1. Ba2Ru7 in R-3m, Ba and Ru on each other's sites, charge: 0: ML-r2SCAN formation energy of a pair of neighbouring anti-site defects 3.40 eV
2. cubic Ru4V3Si in Im-3m, single V ↔ Ru site swap, charge: 0: ML-r2SCAN formation energy of a pair of neighbouring anti-site defects 0.13 eV
3. SrPtZn in P213, Zn and Pt on each other's sites, charge: 0: ML-r2SCAN formation energy of a pair of neighbouring anti-site defects 1.26 eV
4. orthorhombic BiSnAu2 in Pmmn, single Bi ↔ Au site swap, charge: 0: ML-r2SCAN formation energy of a pair of neighbouring anti-site defects 1.07 eV